These calculated values have been blurred a little, so none is exact

Formula, Space group, System, Functional, Result
sapphire (Al2O3), -, Ga–Ge complex (GaAl–GeAl), approximate HSE06 hybrid DFT, Eb (positive means attraction) for Fermi level at the valence band maximum 0 eV
HfO2, Pca21, "As migration by the interstitial mechanism, polar orthorhombic, charge +5", approximate r2SCAN meta-GGA, energy barrier for migration along [0 0 1] 2.91 eV